the rhombohedral LaCuO2(01-12)/tetragonal Cu2CdSiTe4(001) heterojunction was studied in ML-r2SCAN+rVV10 with HSE06 band edges, where its valence band offset ΔEv (positive if lower in the substrate) equals -1.51 eV.
Within ML-r2SCAN+rVV10 with HSE06 band edges, the orthorhombic MgB4(001)/cubic KZnF3(110) heterojunction is found to have a valence band offset ΔEv (positive if lower in the substrate) of 4.71 eV.
the tetragonal Ba2CaWO6(110)/orthorhombic CdP2(100) heterojunction was studied in ML-r2SCAN+rVV10 with HSE06 band edges, where its valence band offset ΔEv (positive if lower in the substrate) equals -2.35 eV.
Within ML-r2SCAN+rVV10 with HSE06 band edges, the tetragonal Si3Ge(112) [diamond structure (110)]/tetragonal AlInAs2(100) [zincblende (110)] heterojunction is found to have a valence band offset ΔEv (positive if lower in the substrate) of 0.46 eV.
Within ML-r2SCAN+rVV10 with HSE06 band edges, Pm-3m CsHgF3(110) on C2/c Y2MoO6(100) is found to have a valence band offset ΔEv (positive if lower in the substrate) of -0.42 eV.
Within ML-r2SCAN+rVV10 with HSE06 band edges, the trigonal MgBr2(0001)/tetragonal FeGa3(101) heterojunction is found to have a valence band offset ΔEv (positive if lower in the substrate) of -3.50 eV.
the rhombohedral LaAlO3(01-12)/orthorhombic CuSbS2(001) heterojunction was studied in ML-r2SCAN+rVV10 with HSE06 band edges, where its valence band offset ΔEv (positive if lower in the substrate) equals -1.46 eV.
the tetragonal SnO2(100)/half-Heusler DyNiSb(110) heterojunction was studied in ML-r2SCAN+rVV10 with HSE06 band edges (remark: 4f levels left out), where its valence band offset ΔEv (positive if lower in the substrate) equals -3.19 eV.
Fm-3m Na2O(110) on Fm-3m Na2Se(111) was studied in ML-r2SCAN+rVV10 with HSE06 band edges, where its valence band offset ΔEv (positive if lower in the substrate) equals -0.17 eV.
Within ML-r2SCAN+rVV10 with HSE06 band edges, C2/c Nb2O5(111) on Fm-3m Li2O(111) is found to have a valence band offset ΔEv (positive if lower in the substrate) of -1.45 eV.
Within ML-r2SCAN+rVV10 with HSE06 band edges, R-3m Sr2NI(0001) on P-3m1 BaMg2Sb2(10-11), fit 2 is found to have a valence band offset ΔEv (positive if lower in the substrate) of -2.21 eV.
Within ML-r2SCAN+rVV10 with HSE06 band edges, the orthorhombic Ge2ON2(110)/orthorhombic Si2N2O(110) heterojunction is found to have a valence band offset ΔEv (positive if lower in the substrate) of -0.31 eV.
the orthorhombic CaH2(100)/hexagonal BN(0001) heterojunction was studied in ML-r2SCAN+rVV10 with HSE06 band edges, where its valence band offset ΔEv (positive if lower in the substrate) equals 0.92 eV.
Within ML-r2SCAN+rVV10 with HSE06 band edges, the wurtzite-stannite Cu2MgSiS4(110)/bixbyite Lu2O3(100) heterojunction is found to have a valence band offset ΔEv (positive if lower in the substrate) of 2.08 eV.
Within ML-r2SCAN+rVV10 with HSE06 band edges, the B1 LiF(100)/tetragonal Si3Ge(210) [diamond structure (310)] heterojunction is found to have a valence band offset ΔEv (positive if lower in the substrate) of -5.81 eV.
Within ML-r2SCAN+rVV10 with HSE06 band edges, the orthorhombic YAlO3(100)/rhombohedral CaCN2(11-20) heterojunction is found to have a valence band offset ΔEv (positive if lower in the substrate) of -1.64 eV.
Within ML-r2SCAN+rVV10 with HSE06 band edges, C2/m As2Te3(001) on R-3m Ge4As2Te7(0001) is found to have a valence band offset ΔEv (positive if lower in the substrate) of -0.27 eV.
Within ML-r2SCAN+rVV10 with HSE06 band edges, the tetragonal CaO2(001)/cubic BaO(100) heterojunction is found to have a valence band offset ΔEv (positive if lower in the substrate) of -1.80 eV.
the rhombohedral RbHoO2(10-14)/tetragonal SnO2(100) heterojunction was studied in ML-r2SCAN+rVV10 with HSE06 band edges (remark: 4f levels left out), where its valence band offset ΔEv (positive if lower in the substrate) equals 1.85 eV.
Within ML-r2SCAN+rVV10 with HSE06 band edges, Ia-3 La2O3(110) on P212121 Ag2SiO3(001) is found to have a valence band offset ΔEv (positive if lower in the substrate) of -0.58 eV.
Within ML-r2SCAN+rVV10 with HSE06 band edges, the tetragonal BaCu2O2(112)/inverse perovskite K3AuO(110) heterojunction is found to have a valence band offset ΔEv (positive if lower in the substrate) of -0.69 eV.
the rhombohedral Bi2Te2Se(0001)/t-ZrO2(101) heterojunction was studied in ML-r2SCAN+rVV10 with HSE06 band edges, where its valence band offset ΔEv (positive if lower in the substrate) equals 2.74 eV.
Within ML-r2SCAN+rVV10 with HSE06 band edges, P63mc CdSe(10-10) on I4/mmm Sr2ZnN2(110) is found to have a valence band offset ΔEv (positive if lower in the substrate) of -0.47 eV.
the hexagonal AlN(11-20)/monoclinic LuNbO4(110) heterojunction was studied in ML-r2SCAN+rVV10 with HSE06 band edges, where its valence band offset ΔEv (positive if lower in the substrate) equals 1.23 eV.
the trigonal HfS2(0001)/B1 LiF(100) heterojunction was studied in ML-r2SCAN+rVV10 with HSE06 band edges, where its valence band offset ΔEv (positive if lower in the substrate) equals 2.77 eV.
the B1 MgO(100)/cubic CeO2(110) heterojunction was studied in ML-r2SCAN+rVV10 with HSE06 band edges, where its valence band offset ΔEv (positive if lower in the substrate) equals 0.35 eV.
Within ML-r2SCAN+rVV10 with HSE06 band edges, the cubic SiC2N4(110)/rhombohedral MgB9N(0001) heterojunction is found to have a valence band offset ΔEv (positive if lower in the substrate) of -1.68 eV.
Within ML-r2SCAN+rVV10 with HSE06 band edges, Amm2 BaTiO3(010) on Cmc21 Bi2SiO5(100) is found to have a valence band offset ΔEv (positive if lower in the substrate) of -0.13 eV.
the vacancy-ordered double perovskite Cs2ZrCl6(110)/columbite-type MgNb2O6(110) heterojunction, lattice match 2 was studied in ML-r2SCAN+rVV10 with HSE06 band edges, where its valence band offset ΔEv (positive if lower in the substrate) equals -0.06 eV.
Within ML-r2SCAN+rVV10 with HSE06 band edges, the monoclinic AlWO4(20-1)/cubic CdSe(110) heterojunction is found to have a valence band offset ΔEv (positive if lower in the substrate) of -1.18 eV.
the cubic Ar(100)/trigonal CaMg2As2(0001) heterojunction was studied in ML-r2SCAN+rVV10 with HSE06 band edges, where its valence band offset ΔEv (positive if lower in the substrate) equals -7.25 eV.
Within ML-r2SCAN+rVV10 with HSE06 band edges, the monoclinic V2O5(001)/rhombohedral Ba2NF(10-14) heterojunction is found to have a valence band offset ΔEv (positive if lower in the substrate) of -1.85 eV.